Machine-learning estimates, not calculations

P21/m NbSe3(001) on top of Fm-3m Rb2Te(110) by ML-predicted r2SCAN+rVV10 (remark: this method failed a lab check: work of separation) → separation work 0.38 J/m2
P-3m1 Ge2Sb2Te5(0001) on top of Fm-3m PbSe(111) by ML-predicted r2SCAN+rVV10 → separation work 0.35 J/m2
Pnnm PtGe2(101) on P63/mmc Be(0001) by ML-predicted r2SCAN+rVV10 → separation work 2.47 J/m2
P63/mmc Er(0001) on P-62m TaN(10-11) by ML-predicted r2SCAN+rVV10 → separation work 3.72 J/m2
Fm-3m PtSn2(111) on P-3m1 SnSe2(0001) by ML-predicted r2SCAN+rVV10 (remark: this method failed a lab check: work of separation) → separation work 0.48 J/m2
interface between Bi(0001) and LiGaO2(100) by ML-predicted r2SCAN+rVV10 (remark: this method failed a lab check: a work of adhesion's change between two substrates) → ideal work of separation (W_sep) 0.62 J/m2
interface between Os(0001) and MoB(112) by ML-predicted r2SCAN+rVV10 (remark: this method has passed no lab check, and failed one on pairs that react) → ideal work of separation (W_sep) 5.32 J/m2
Pnma YAlO3(100) on top of Pnma GeS(001) by ML-predicted r2SCAN+rVV10 → separation work 0.59 J/m2
I41md TaP(001) on top of Pm-3m LaSn3(100) by ML-predicted r2SCAN+rVV10 → separation work 3.49 J/m2
interface between K(110) and BeAl2O4(101) by ML-predicted r2SCAN+rVV10 (remark: this method failed a lab check: a work of adhesion's change between two substrates) → ideal work of separation (W_sep) 0.75 J/m2
I4/mcm Ta2B(001) on top of Im-3m Fe(110) by ML-predicted r2SCAN+rVV10 → separation work 5.2 J/m2
Pmn21 TaIrTe4(001) on top of R-3m MoB2(10-14) by ML-predicted r2SCAN+rVV10 → separation work 0.87 J/m2
I41/amd Sn(110) on top of I4/mmm Sm2O2Te(103) by ML-predicted r2SCAN+rVV10 (remark: this method failed a lab check: work of separation) → separation work 0.7 J/m2
Pm-3n W(111) on top of P63/mmc Lu(0001) by ML-predicted r2SCAN+rVV10 → separation work 4.61 J/m2
R-3m Sb(0001) on P21/c TaON(100) by ML-predicted r2SCAN+rVV10 (remark: this method failed a lab check: work of separation) → separation work 0.4 J/m2
I41/amd Mo2N(001) on top of P2/c MgWO4(010) by ML-predicted r2SCAN+rVV10 (remark: this method failed a lab check: work of separation) → separation work 1.11 J/m2
I4/mmm MoSi2(110) on top of Pm-3m CoAl(110) by ML-predicted r2SCAN+rVV10 → separation work 4.22 J/m2
P4/mbm V3B2(110) on top of P63/mmc Be(10-11) by ML-predicted r2SCAN+rVV10 → separation work 4.42 J/m2
Fm-3m Ag(111) on top of F-43m InP(100) by ML-predicted r2SCAN+rVV10 (remark: this method failed a lab check: work of separation) → separation work 1.5 J/m2
P63/mmc Cd(10-10) on top of Cmcm Zr3AlN(010) by ML-predicted r2SCAN+rVV10 → separation work 2.81 J/m2
Pm-3m SrTl(100) on top of Pnma Ni2Ge(100) by ML-predicted r2SCAN+rVV10 → separation work 2.02 J/m2
Pm-3m TiRu(111) on Fm-3m CeO2(111) by ML-predicted r2SCAN+rVV10 (remark: this method failed a lab check: work of separation) → separation work 2.51 J/m2
Fm-3m ScS(100) on top of Pbcn Rh2O3(100) by ML-predicted r2SCAN+rVV10 (remark: this method failed a lab check: work of separation) → separation work 3.09 J/m2
R3m NiS(10-11) on top of Fm-3m Al(111) by ML-predicted r2SCAN+rVV10 → separation work 1.95 J/m2
interface between Zn(0001) and Y2O3(110) by ML-predicted r2SCAN+rVV10 (remark: this method failed a lab check: a work of adhesion's change between two substrates) → ideal work of separation (W_sep) 1.12 J/m2
C2/m Pt3Si(10-1) on Pm-3m MgPd(110) by ML-predicted r2SCAN+rVV10 → separation work 3.03 J/m2
Im-3m Cr(110) on top of P4/mmm Ba2Nb5O9(001) by ML-predicted r2SCAN+rVV10 → separation work 2.18 J/m2
C2/m NbSb2(20-1) on top of P-6m2 LiPd(10-10) by ML-predicted r2SCAN+rVV10 → separation work 2.31 J/m2
Fm-3m Cu(100) on Fddd TiSi2(010) by ML-predicted r2SCAN+rVV10 → separation work 2.92 J/m2
P6/mmm ThNi2(10-10) on top of P63/mmc Ta3AlC2(0001) by ML-predicted r2SCAN+rVV10 → separation work 5.05 J/m2
Cmcm V2B3(010) on top of P42/mnm IrO2(110) by ML-predicted r2SCAN+rVV10 → separation work 4.46 J/m2
Pm-3m NiAl(110) on top of P63/mcm Zr5Al3C(0001) by ML-predicted r2SCAN+rVV10 → separation work 3.22 J/m2